Rough figures, taken from calculations and perturbed at random

{"compound": "wurtzite GaN", "system": "1NN complex of the Cd_Ga substitutional defect with the P_N substitutional defect", "method": "approximate HSE06", "remark": "Cd_Ga–P_N(+4) can rearrange into a lower defect; Cd_Ga–P_N(+4) may not be converged; Cd_Ga–P_N can rearrange into a lower defect", "pair binding energy (Cd_Ga(+1) + P_N(+1) + 2 h⁺ → Cd_Ga–P_N(+4)) [eV]": 2.45}
{"compound": "monoclinic HfO2", "space_group": "P21/c", "system": "O interstitial adjacent to the Zr-on-Hf substitution", "method": "approximate HSE06", "complex binding energy with E_F at mid-gap [eV]": 0.26}
{"compound": "zinc-blende AlAs", "space_group": "F-43m", "system": "vacant Al site directly beside C at a site normally held by As", "method": "approximate HSE06", "remark": "C_As–v_Al(0) can rearrange into a lower defect; C_As–v_Al can rearrange into a lower defect; v_Al(+1) can rearrange into a lower defect; v_Al can rearrange into a lower defect", "binding energy of the 0 complex [eV]": 0.55}
{"compound": "4H-SiC", "system": "C interstitial beside Al substituting for Si", "method": "approximate HSE06", "binding energy (positive if they attract) (Al_Si(0) + C_i(+2) + h⁺ → Al_Si–C_i(+3)) [eV]": 1.43}
{"compound": "cubic Y2O3", "space_group": "Ia-3", "system": "Zr_Y-H_i pair", "method": "approximate HSE06", "neutral-state association energy [eV]": 3.19}
{"compound": "hafnon, HfSiO4", "system": "F-on-O substitution and Y occupying one Hf site on neighbouring sites", "method": "approximate HSE06", "binding energy at E_F = mid-gap [eV]": 0.11}
{"compound": "quartz (SiO2)", "space_group": "P3221", "system": "nearest-neighbor pair of interstitial fluorine and tin on the silicon site", "method": "approximate HSE06", "remark": "Sn_Si–F_i(+1) can rearrange into a lower defect; Sn_Si–F_i can rearrange into a lower defect; the host may rearrange around Sn_Si–F_i(+1); F_i(+1) can rearrange into a lower defect; F_i can rearrange into a lower defect", "complex binding energy with E_F at the valence band's top [eV]": 0.68}
{"compound": "sinoite (Si2N2O)", "system": "H_i defect adjacent to F on the O sublattice", "method": "approximate HSE06", "Fermi-level-dependent binding energy at the valence band's top [eV]": -1.28}
{"compound": "bixbyite In2O3", "space_group": "Ia-3", "system": "nearest-neighbor pair of an O interstitial and a H_i interstitial", "method": "approximate HSE06", "binding energy (positive if they attract) (Fermi level at the conduction band's bottom) [eV]": 1.4}
{"compound": "InGaZnO4", "space_group": "P2/m", "system": "nearest-neighbor pair of a missing Ga atom and Sn at an In site, an ordered alloy", "method": "approximate HSE06", "remark": "Sn_In–v_Ga(+2) can rearrange into a lower defect; the host may rearrange around Sn_In–v_Ga(+2); the host may rearrange around v_Ga(0); v_Ga can rearrange into a lower defect", "complex binding energy for total charge +2 [eV]": 0.5}
{"compound": "rutile GeO2", "space_group": "P42/mnm", "system": "N on O's site next to Si on Ge's site", "method": "approximate HSE06", "binding energy (positive if they attract) (N_O(-1) + Si_Ge(0) → N_O–Si_Ge(-1)) [eV]": -0.03}
{"compound": "cassiterite (SnO2)", "system": "N on O's site next to interstitial H", "method": "approximate HSE06", "remark": "N_O–H_i(+5) may not be converged; the host may rearrange around N_O–H_i(+5); N_O(+4) may not be converged; the host may rearrange around N_O(+4)", "defect-pair binding energy for N_O(+4) + H_i(+1) → N_O–H_i(+5) [eV]": -1}